Approximate values: calculated results with some random noise added.

If you need the electron tunneling barrier for the a-Sc0.8Nd0.2O1.29N0.14–4H-SiC interface (remark: a learned potential made the glass; this method failed a lab check: barrier for electrons; 4f levels left out), approximate r2SCAN with hybrid band edges gives about 0.66 eV.
Based on approximate r2SCAN+rVV10 with HSE06 band edges, the φBn for a Ni(111) coating on BiOCl(001) (matlockite structure) is estimated at about -0.06 eV.
In the case of Ibam Ti6Ge5(010) on a Pnma Ca2Sn(001) substrate (remark: this method failed a lab check: a barrier's change between two metals on one substrate), the φBn from approximate r2SCAN+rVV10 with HSE06 band edges is 0.44 eV.
Going by approximate r2SCAN+rVV10 with HSE06 band edges, the φBn for a Mo(110) coating on C(111) (diamond structure) should be about 4.20 eV.
In this work, the φBn for Pm-3m ScAl3(100) on I4/mcm KN3(112) (remark: this method failed a lab check: a barrier's change between two metals on one substrate) at the approximate r2SCAN+rVV10 with HSE06 band edges level is 1.35 eV.
The approximate r2SCAN+rVV10 with HSE06 band edges data give the φBn for a Rh(111) coating on AlN(11−20) (wurtzite structure) as 3.6 eV.
For reference, the approximate r2SCAN with HSE06 band edges φBn for a film of TaNi2Ga on diamond(110) (remark: this method failed its lab check) is about 3.99 eV.
For Bi(0001) on GaN(11−20) (wurtzite structure), the φBn at the approximate r2SCAN+rVV10 with HSE06 band edges level of theory is 1.12 eV.
Approximate r2SCAN+rVV10 with HSE06 band edges φBn for Pm-3m Cu3Au(110) on P-4m2 InGaSb2(100) [zincblende (110)] (remark: this method failed a lab check: a barrier's change between two metals on one substrate): about -0.2 eV.
Q: What is the approximate r2SCAN+rVV10 with HSE06 band edges φBn for P6422 TaSi2(0001) on R-3 MgPSe3(0001) (remark: this method failed a lab check: a barrier's change between two metals on one substrate)? A: about 1.48 eV.
